crystal; space group; theory; ionization potential [eV]
(10-1)-oriented TaTcClF8 surface; P2_1/m; ML-r2SCAN+rVV10; 8.22